Estimates for ideal, clean interfaces

estimated r2SCAN+rVV10 run on Pm-3m TbZn(111) on Fm-3m Th(100) finished: work of separation = 2.27 J/m²
estimated r2SCAN+rVV10 run on cubic TbHg(110)/cubic CoSi₂(111) finished: work of separation = 2.64 J/m²
estimated r2SCAN+rVV10 run on hexagonal TiB₂(10-12)/cubic Pd₃Sn(110) finished: work of separation = 3.86 J/m²
estimated r2SCAN+rVV10 run on cubic VH₂(111)/trigonal Mg₄Nb₂O₉(0001) (remark: this method failed a lab check: work of separation) finished: work of separation = 1.65 J/m²
estimated r2SCAN+rVV10 run on P-6m2 WC(10-10) on P-3m1 TiSe2(0001) finished: work of separation = 0.41 J/m²
estimated r2SCAN+rVV10 run on orthorhombic Ni₂Si(001)/orthorhombic FeP₂(001) (remark: this method failed a lab check: work of separation) finished: work of separation = 3.64 J/m²
estimated r2SCAN+rVV10 run on orthorhombic V₆Si₅(011)/trigonal MgI₂(0001) (remark: this method failed a lab check: work of separation) finished: work of separation = 0.42 J/m²
estimated r2SCAN+rVV10 run on monoclinic Y₂SiO₅(11-1)/SnSe(100) [Pnma] finished: work of separation = 0.58 J/m²
estimated r2SCAN+rVV10 run on cubic HoAs(100)/cubic Pd₁₃Te₃(100) finished: work of separation = 2.14 J/m²
estimated r2SCAN+rVV10 run on cubic Au(110)/orthorhombic Co₂Si(100) finished: work of separation = 2.99 J/m²
estimated r2SCAN+rVV10 run on tetragonal Sn(110)/orthorhombic Ag₃Sn(021) finished: work of separation = 1.26 J/m²
estimated r2SCAN+rVV10 run on hexagonal TaB₂(10-11)/orthorhombic V₂B₃(010) finished: work of separation = 4.47 J/m²
estimated r2SCAN+rVV10 run on Ir(001) on AlN(11−20) (wurtzite structure) (remark: this method failed its lab check) finished: work of separation = 3.13 J/m²
estimated r2SCAN+rVV10 run on rhombohedral InF₃(0001)/rhombohedral CdCl₂(0001) finished: work of separation = 0.15 J/m²
estimated r2SCAN+rVV10 run on Cmcm YGe(010) on P63/mmc Pt2B(0001) finished: work of separation = 3.19 J/m²
estimated r2SCAN+rVV10 run on I41/amd Sn(100) on I4/mmm CaO2(001) (remark: this method failed a lab check: work of separation) finished: work of separation = 0.52 J/m²